Read every value below as a machine-learned estimate of what the stated method would give, not as a calculation or measurement. Some random noise has been added.

The surrogate r2SCAN interfacial segregation energy (energy at the preferred interface site, taking the semiconductor interior as zero) for the Li interstitial at the interface of Ge(001) with an overlayer of amorphous Ho0.7Si0.3O1.41N0.16 (remark: an idealized interface; a learned potential made the glass) is -2.6 eV.
The segregation energy for As at a site normally held by Si where Ru meets Si(111) (remark: an idealized interface), according to surrogate r2SCAN, is about -0.4 eV.
The table lists the surrogate HSE06 defect-pair binding energy for a defect pair in SiGe, ordered as zinc blende (the real alloy is random) with a single Cu atom replacing Ge next to the F-on-Si substitution (remark: all defects neutral) as 1.9 eV.
Evaluating the interface segregation energy (lowest-energy interface site minus semiconductor bulk site) for an interstitial Zn atom at an interface site in the Y5Ge3 (Mn5Si3 type)/Ge(111) stack (remark: an idealized interface) with surrogate r2SCAN gives -2.6 eV.
In the case of the 1NN complex of one Si atom in place of a host Zn atom with one P atom in place of a host S atom in zinc-blende ZnS, the defect binding energy (pair and separate parts all uncharged, positive means bound) from surrogate HSE06 is 4.0 eV.
Surrogate r2SCAN predicts the interface segregation energy for the ZrRh3/Ge(110) heterointerface hosting Be occupying one Ge site (remark: an idealized interface) to be about -1.08 eV.
With surrogate HSE06, the binding energy (cost of moving the two defects far apart, all species neutral) for the Fe-on-Ge substitution next to one Fe atom in an interstitial position in SiGe, ordered as zinc blende (the real alloy is random) is 1.7 eV.
